{"compound": "(100)-oriented B2CuO4 surface", "space_group": "P42/ncm, #138", "method": "ML-RPBE", "ΔE_CO* (RPBE) [eV]": -0.36}